A machine-learned model estimated all of the following values to approximate the stated functional; they are not calculations or measurements. Some random noise has been added.

Within the ML-r2SCAN approximation, the interfacial work of separation (both surfaces relaxed, impurity retained by the one that binds it more strongly) for Au(001) on Li2O(110) (antifluorite structure) with S at a dose of 4.5e14 cm^-2 where the two meet (remark: not checked against measurements) takes the value 0.5 J/m².
We consider an interface holding 5.8 N atoms per square nanometre between Pt(111) and rhombohedral oxyfluoride-type YOF(0001) (remark: this method failed a lab check: a work of adhesion's change between two substrates), for which the ML-r2SCAN+rVV10 relaxed work of separation (cost per unit area of detaching the film, with the impurity on the more favourable face) is 0.4 J/m².
The short answer is that the ML-r2SCAN relaxed work of adhesion for Rh(111) on Al2O3(0001) (corundum structure) with 12.8 S atoms per square nanometre where the two meet (remark: not checked against measurements) is 0.16 J/m2.
The ML-r2SCAN prediction for the work of separation (relaxed separated slabs minus the joined interface, per unit area, with the impurity on its preferred side) of the Sn(100)-on-TiSi(001) (FeB structure) interface carrying Mn at a dose of 9.9e14 cm^-2 (remark: not checked against measurements) is 2.9 J/m2.
For OsO2(101) (rutile structure) coated with Ag(111), with 10.2 F atoms per square nanometre at the boundary (remark: this method has passed no lab check, and failed one on pairs that react), the ML-r2SCAN+rVV10 film-substrate work of separation (including relaxation, with the impurity remaining on the surface where it is more stable) is 2.37 J/m².
In this work, the film-substrate work of separation (including relaxation, with the impurity remaining on the surface where it is more stable) for In(101) in contact with Sr-ended cubic perovskite-type SrMoO3(001) across an interface containing B at a dose of 2.5e14 cm^-2 (remark: this method has passed no lab check, and failed one on pairs that react) at the ML-r2SCAN+rVV10 level is 1.1 J/m2.
